SrIr2Si2 (space group P4/nmm), neutral Sr vacancy defect, at the Sr-rich extreme / ML-r2SCAN / energy of formation 3.57 eV
cubic BaSnO3(110)/rhombohedral CaCN2(01-12) / ML-r2SCAN+rVV10 (remark: this method failed a lab check) / interfacial work of separation 1.20 J/m²
Ti5Ir4N (space group P4/mmm) / ML-r2SCAN / E_form -1.08 eV atom⁻¹
Sr2ScNbSi2O10 (space group P-1) / ML-PBE0 / static ε_r 16.0
CaTcO3 (space group Pnma), neutral O vacancy, O-rich / ML-r2SCAN / energy of formation 4.87 eV
Nd3Au3As4 (space group I-43d), (110) surface / ML-r2SCAN (remark: 4f levels left out) / IP 4.56 eV
K2WS4 (space group Pnma), (011) surface plane / ML-r2SCAN+rVV10 / specific surface energy 0.26 J/m²
amorphous Sn55In23Ga22 oxide / ML-r2SCAN (remark: a learned potential made the glass) / static dielectric constant 14.5
Mg10Cd2HgTe10Se3 (space group Cmc21) / ML-r2SCAN+rVV10 / elastic shear modulus 13.4 GPa
amorphous Ho40Al39Sb14Ta7 oxide / ML-r2SCAN (remark: a learned potential made the glass) / per-atom formation energy -3.02 eV atom⁻¹
GeSe2 (space group I-42d), substitutional Al on the Ge site, under the most favorable growth conditions for the defect / ML-r2SCAN+rVV10 with HSE06 band edges (remark: further charges may be stable) / midgap formation energy 0.02 eV
Rb2MnO2 (space group Immm) / ML-r2SCAN / bulk modulus 39.0 GPa
GdZnAgMoAu (space group I4/mmm) / ML-r2SCAN / predicted VBM–CBM gap 0.00 eV
Hf3CN (space group C2/m) / ML-r2SCAN / predicted VBM–CBM gap 0.00 eV
trigonal TiS2(0001) covered by tetragonal Ti5Si4(100) / ML-r2SCAN+rVV10 with HSE06 band edges (remark: this method failed a lab check) / Schottky barrier Φ_n 0.24 eV
BaAl2O4 (space group P63), substitutional N on the O site, under the most favorable growth conditions for the defect / ML-r2SCAN with HSE06 band edges (remark: further charges may be stable) / midgap formation energy 2.06 eV
Pm-3n Nb3Ge(110) on I4/mmm Ca4As2O(001) / ML-r2SCAN+rVV10 with HSE06 band edges (remark: this method failed a lab check) / Schottky barrier Φ_n 0.34 eV
TlIn5Hf2(BO3)8 (space group R-3), neutral O vacancy, O-rich / ML-r2SCAN / energy of formation 5.70 eV
Sc(0001) on CaF2(110) (fluorite structure) / ML-r2SCAN+rVV10 with HSE06 band edges / Schottky barrier Φ_n 2.20 eV
Ca2SnO4 (space group Pbam), (130) surface plane / ML-r2SCAN+rVV10 / specific surface energy 1.30 J/m²
Ag8Ta9C18 (space group C2/m), (22-1) surface plane / ML-r2SCAN / work function Φ 4.39 eV
Hf2CdTe2As4 (space group P21/m), neutral Cd vacancy defect, at the Cd-rich extreme / ML-r2SCAN / energy of formation 0.95 eV
amorphous Al41Ti31Sb28 oxide / ML-r2SCAN (remark: a learned potential made the glass) / predicted energy gap including band tails 2.98 eV
PbGeTeSe (space group Cm), Te vacancy defect / ML-r2SCAN+rVV10 with HSE06 band edges (remark: further charges may be stable) / acceptor ionization energy (0/1−) 0.26 eV